Machine-learning estimates, not calculations

formula	theory	remark	result
Ce (001)–CoSi (110) interface	estimated r2SCAN+rVV10	this method has passed no lab check, and failed one on pairs that react	work of separation (WoS) 3.2 J m⁻²
KPrO₂ (101̄4) covered by CoPt (001)	estimated r2SCAN+rVV10	this method failed a lab check: work of separation	work of interfacial separation 1.1 J m⁻²
Ti₅Al₂C₃ (0001) covered by Pd (111)	estimated r2SCAN+rVV10	-	work of interfacial separation 5.6 J m⁻²
Ni (001)–PbWO₄ (101) interface	estimated r2SCAN+rVV10	this method failed a lab check: a work of adhesion's change between two substrates	work of separation (WoS) 1 J m⁻²
MgGeP₂ (110) covered by Ag (100)	estimated r2SCAN+rVV10	this method failed a lab check: work of separation	work of interfacial separation 1.3 J m⁻²
Rb₂HgO₂ (001) covered by ThRh₃ (111)	estimated r2SCAN+rVV10	this method failed a lab check: work of separation	work of interfacial separation 0.8 J m⁻²
hexagonal NbN (101̄0) covered by SrTl (111)	estimated r2SCAN+rVV10	-	work of interfacial separation 1.5 J m⁻²
BiOBr (001) covered by HgCdTe₂ (100) [zincblende (110)]	estimated r2SCAN+rVV10	-	work of interfacial separation 0.2 J m⁻²
Nb (110)–RuB₂ (210) interface	estimated r2SCAN+rVV10	this method has passed no lab check, and failed one on pairs that react	work of separation (WoS) 4.5 J m⁻²
FeF₂ (110) covered by PdS (001)	estimated r2SCAN+rVV10	-	work of interfacial separation 0.6 J m⁻²
ε-GaSe (0001) covered by CsO (010)	estimated r2SCAN+rVV10	-	work of interfacial separation 0.3 J m⁻²
Nb₅Te₄ (110) covered by hexagonal NbN (101̄0)	estimated r2SCAN+rVV10	-	work of interfacial separation 0.9 J m⁻²
YGa₂ (0001) covered by Zr₂Si (211)	estimated r2SCAN+rVV10	-	work of interfacial separation 2.7 J m⁻²
Pmmn CrSBr(001) on P21/c As2Se3(010)	estimated r2SCAN+rVV10	-	work of interfacial separation 0.2 J m⁻²
tetragonal BaTiO₃ (110) covered by CaAg (001)	estimated r2SCAN+rVV10	this method failed a lab check: work of separation	work of interfacial separation 1.6 J m⁻²
V₃S (110) covered by CoSn₂ (110)	estimated r2SCAN+rVV10	-	work of interfacial separation 2.3 J m⁻²
HfB₂ (101̄1) covered by Bi (0001)	estimated r2SCAN+rVV10	-	work of interfacial separation 1 J m⁻²
Im-3m Nb(110) on P63/mmc WSe2(0001)	estimated r2SCAN+rVV10	this method failed a lab check: work of separation	work of interfacial separation 1.3 J m⁻²
I41/amd Sn(110) on R-3m RbSmS2(10-14)	estimated r2SCAN+rVV10	this method failed a lab check: work of separation	work of interfacial separation 0.6 J m⁻²
AgScO₂ (0001) covered by tetragonal YSi₂ (001)	estimated r2SCAN+rVV10	this method failed a lab check: work of separation	work of interfacial separation 2 J m⁻²
NaHF₂ (011̄2) covered by cubic CsPbBr₃ (110)	estimated r2SCAN+rVV10	-	work of interfacial separation 0.3 J m⁻²
Cu (100) covered by Ni₂Ge (100)	estimated r2SCAN+rVV10	-	work of interfacial separation 2.8 J m⁻²
Fm-3m HfO2(110) on I-42d CuBS2(101)	estimated r2SCAN+rVV10	-	work of interfacial separation 1 J m⁻²
PtGe (011) covered by Mo₂C (101)	estimated r2SCAN+rVV10	-	work of interfacial separation 3.6 J m⁻²